Estimated by a model fitted to DFT

At the surrogate r²SCAN+rVV10 level, a film of orthorhombic V3B4(001) on cubic Li2AgSb(100) (remark: this method failed a lab check: work of separation) shows a work of separation of 2.35 J m-2.